Estimates, from a fitted model

For each compound: ML-estimated direct band-gap energy [eV]; ML-estimated E_g [eV]; ML-estimated shear modulus μ [GPa]; ML-estimated θ_D [kelvin]
olivine ZnLu₂S₄ 3.00 2.96 31.2 269
Ta₀.₄Pt₀.₅F₀.₆O₁.₅ 2.39 2.12 42.5 286
Ag₃NbSe₄ 2.43 2.05 11.4 159
Rb2BaNa4Mg2P4 1.95 1.54 18.1 282
Ga2FeTe2Se2 1.07 1.20 20.6 213
PtSn₃P₃ 0.92 0.58 43.3 294
GeS₀.₈₇O₀.₁₃ 1.77 1.66 20.6 263
LaCrO₂.₇₁N₀.₂₉ 2.69 2.12 95 488
Tb2FeSbO7 2.92 2.26 84 472
CdSe₀.₄₂S₀.₅₈ 2.14 2.01 17.3 199
In6S10Sn 2.44 1.92 22.1 241
Sn₀.₇₉In₀.₂₁S 1.47 1.26 20.0 216
Al₄SiS₄ 2.76 2.60 29.5 405
TbSBr 3.70 3.38 16.8 195
Sn₀.₈₅In₀.₁₅S 1.37 1.25 19.2 215
La₁.₇Bi₀.₃Se₃ 1.46 1.07 31.3 238